Calculated results with some random noise added

approximate HSE06 run on quartz-type GeO2, Cl atom at an interstitial site carrying total charge -1 finished: rate-limiting migration barrier (along [0 0 1]) = 0.23 eV